Approximate values: calculated results with some random noise added.

Estimated impurity segregation energy (interface minus bulk GaAs) for the In₀.₂₅Ga₀.₇₅As/GaAs(001) heterojunction with an interfacial Sb_As defect (2D concentration of 1.56×10¹⁴ atoms per cm²) (approximate r2SCAN): 0.00 eV.
The approximate r2SCAN impurity segregation energy (interface minus bulk In₀.₂₅Ga₀.₇₅N) for substitutional Sc on the Ga or In site at the In₀.₂₅Ga₀.₇₅N/GaN(0001) heterointerface (2D concentration of 2.85×10¹⁴ atoms per cm²) (remark: a nearly equal site gives another shift) is 0.01 eV.
According to approximate r2SCAN, the impurity segregation energy (interface minus bulk AlN) for substitutional B on the Al or Ga site at the AlN/GaN(0001) heterointerface (2D concentration of 0.71×10¹⁴ atoms per cm²) equals about -0.44 eV.
The approximate r2SCAN result for the solute segregation energy ΔE_seg referenced to a bulk-like site in Si of the Na interstitial at the interface between GaP and the Si(001) substrate (2D concentration of 0.84×10¹⁴ atoms per cm²) is about 0.03 eV.
Approximate r2SCAN predicts the impurity segregation energy (interface minus bulk Si₀.₅Ge₀.₅) for boron occupying Ge or Si lattice sites at the interface of Si₀.₅Ge₀.₅ on (110)-oriented silicon (2D concentration of 0.6×10¹⁴ atoms per cm²) (remark: the alloy is an ordered stand-in) to be about 0.07 eV.
Method: approximate HSE06; property: solute segregation energy ΔE_seg referenced to a bulk-like site in Ge; structure: interstitial Br at the Ge/Si(110) interface (2D concentration of 1.59×10¹⁴ atoms per cm²) (remark: another sort of site lies lower); value: about 0.00 eV.
With approximate r2SCAN, the impurity segregation energy (interface minus bulk Si₀.₅Ge₀.₅) for aluminum occupying Ge or Si lattice sites at the interface of Si₀.₅Ge₀.₅ on (110)-oriented silicon (2D concentration of 0.6×10¹⁴ atoms per cm²) (remark: the alloy is an ordered stand-in) is about 0.0 eV.
Next is tellurium occupying Ge or Si lattice sites at the interface of Si₀.₅Ge₀.₅ on (110)-oriented silicon (2D concentration of 1.19×10¹⁴ atoms per cm²) (remark: the alloy is an ordered stand-in), where approximate r2SCAN puts the impurity segregation energy (interface minus bulk Si₀.₅Ge₀.₅) at about 0.09 eV.
The approximate r2SCAN number for the impurity segregation energy (interface minus bulk AlAs) of the AlAs/GaAs(001) heterojunction with an interfacial O_As defect (2D concentration of 1.56×10¹⁴ atoms per cm²) (remark: a nearly equal site gives another shift) is about -0.1 eV.
For a system consisting of interstitial F at the Al₀.₂₅Ga₀.₇₅N/GaN(0001) interface (2D concentration of 0.95×10¹⁴ atoms per cm²), the approximate r2SCAN impurity segregation energy (interface minus bulk Al₀.₂₅Ga₀.₇₅N) is -0.1 eV.
The solute segregation energy ΔE_seg referenced to a bulk-like site in Ge that approximate HSE06 assigns to the GaAs/Ge(110) heterojunction with P replacing an interfacial Ge atom (2D concentration of 1.46×10¹⁴ atoms per cm²) is -0.11 eV.
Q: What is the approximate r2SCAN impurity segregation energy (interface minus bulk In₀.₅Ga₀.₅P) for substitutional Te on the As or P site at the In₀.₅Ga₀.₅P/GaAs(001) heterointerface (2D concentration of 0.78×10¹⁴ atoms per cm²)? A: about 0.0 eV.
For substitutional Mn on the Al or Ga site at the Al₀.₅Ga₀.₅As/GaAs(001) heterointerface (2D concentration of 1.56×10¹⁴ atoms per cm²), approximate r2SCAN gives the impurity segregation energy (interface minus bulk GaAs) as 0.00 eV.
